Machine-learning estimates, not calculations

film of hexagonal Tc(10-11) on rhombohedral Ba3P2O8(0001) / ML-predicted r2SCAN+rVV10 (remark: this method failed a lab check: work of separation) / work per unit area to separate the interface into two free surfaces 0.85 J/m²
film of cubic Cu(111) on cubic ScPdSb(110) / ML-predicted r2SCAN+rVV10 (remark: this method failed a lab check: work of separation) / work per unit area to separate the interface into two free surfaces 2.44 J/m²
film of orthorhombic NiSb2(110) on tetragonal BaTiO3(110) / ML-predicted r2SCAN+rVV10 (remark: this method failed a lab check: work of separation) / work per unit area to separate the interface into two free surfaces 0.81 J/m²
ilmenite-type ZnTiO3(10−14)/Cu(111) interface / ML-predicted r2SCAN+rVV10 (remark: this method failed a lab check: a work of adhesion's change between two substrates) / reversible work per unit area to separate the interface into two free surfaces 1.06 J/m²
R-3m RbTmO2(10-11) on Fm-3m NaF(100) / ML-predicted r2SCAN+rVV10 / work per unit area to separate the interface into two free surfaces 0.26 J/m²
film of trigonal La2O2S(01-11) on tetragonal BaTiO3(100) / ML-predicted r2SCAN+rVV10 / work per unit area to separate the interface into two free surfaces 1.6 J/m²
film of orthorhombic Ni2Si(101) on tetragonal ThCl4(100) / ML-predicted r2SCAN+rVV10 (remark: this method failed a lab check: work of separation) / work per unit area to separate the interface into two free surfaces 0.4 J/m²
aluminium diboride-type MgB2(10−11)/Mo(110) interface / ML-predicted r2SCAN+rVV10 (remark: this method has passed no lab check, and failed one on pairs that react) / reversible work per unit area to separate the interface into two free surfaces 4.01 J/m²